Machine-learning estimates for materials that may not exist

According to ML-r²SCAN, MgAl$_{2}$Se$_{4}$ (Pm, monoclinic) has an ion-clamped dielectric constant (r²SCAN) of 5.07.

At the ML-r²SCAN level, InTlP$_{2}$ (Fmm2, orthorhombic) shows a high-frequency relative permittivity of 13.4.

At the ML-r²SCAN level, CsLi3Sn6O14 (P-4) shows an ion-clamped dielectric constant (r²SCAN) of 3.36.

According to ML-HSE, Sn2TeS3 (Pm) has a high-frequency relative permittivity of 8.1.

At the ML-r2SCAN and r2SCAN+rVV10 level, Sr$_{5}$Y$_{3}$Ag$_{2}$Bi$_{5}$Se$_{18}$ (P$\bar{4}$, tetragonal) shows a high-frequency relative permittivity of 9.6.

According to ML-r²SCAN, CuSiSeS (Cc, monoclinic) has a high-frequency relative permittivity of 7.83.

At the ML-r²SCAN level, Sr$_{4}$In$_{2}$SbAsO$_{12}$ (I$\bar{4}$, tetragonal) shows a high-frequency relative permittivity of 4.09.

At the ML-HSE level, BiCuF$_{6}$ (C2/m, monoclinic) shows a high-frequency relative permittivity of 3.41.

At the ML-HSE level, TlGa$_{3}$(BO$_{3}$)$_{4}$ (P2$_{1}$/c, monoclinic) shows a high-frequency relative permittivity of 3.53.

At the ML-r²SCAN level, YbDy2Tl3O6 (P63/mmc) shows an ion-clamped dielectric constant (r²SCAN) of 5.59.

At the ML-r2SCANh level, CdTi$_{2}$S$_{5}$ (Pnna, orthorhombic) shows a high-frequency relative permittivity of 9.7.

At the ML-r2SCAN+U and HSE06 level, CaCoTeO6 (Cc) shows a high-frequency relative permittivity of 4.36.